According to ML-r²SCAN, Pd5GaAl2 (P-62m) has a formation energy of -0.77 eV per atom.
According to ML-r²SCAN, Ti4Be3BaO12 (P4/mmm, #123) has a formation energy of -3.19 eV per atom.
According to ML-r²SCAN, Zn12Ag5La2 (R-3m, #166) has a formation energy of -0.22 eV per atom.
At the ML-r²SCAN level, In5LuSr4 (P4/mmm, #123) shows a formation energy of -0.51 eV per atom.
According to ML-r²SCAN, Zr3O2 (Imm2) has a formation energy of -2.31 eV per atom.
At the ML-r²SCAN level, WIrAs2 (P4/mmm, #123) shows a formation energy of 0.08 eV per atom.
At the ML-r²SCAN+rVV10 level, C15H15I2PO4 (P-1, #2) shows a formation energy of -0.24 eV per atom.
At the ML-r²SCAN+rVV10 level, InHgAgTe3 (Cm, #8) shows a formation energy of -0.26 eV per atom.
At the ML-HSEsol level, Mn15Ir8Mg8O (C2, #5) shows a formation energy of -0.43 eV per atom.
At the ML-r²SCAN level, TcSn2Nb12SrO24 (R3, #146) shows a formation energy of -2.51 eV per atom.
According to ML-r²SCAN, Pt7Ga5 (P-1, #2) has a formation energy of -0.59 eV per atom.
At the ML-r²SCAN level, Sc6Zn4O12Se (R-3m, #166) shows a formation energy of -2.98 eV per atom.